Machine-learning estimates, not calculations

We ran ML-estimated r²SCAN+rVV10 on V(110) on Y-ended YB2(0001) (aluminium diboride structure) (remark: this method has passed no lab check, and failed one on pairs that react) and found that its work of separation is 3 J/m².
We ran ML-estimated r²SCAN+rVV10 on P-43m Cu3TaS4 (110)/P4_2/mnm NiF2 (100) and found that its work of separation is 0.6 J/m².
We ran ML-estimated r²SCAN+rVV10 on Fm-3m NdSe (100)/Im-3m Li (111) and found that its work of separation is 0.9 J/m².
When Fm-3m ThSe(100) on P21/c MoO2(010) is calculated with ML-estimated r²SCAN+rVV10, the work of separation is 2.3 J/m².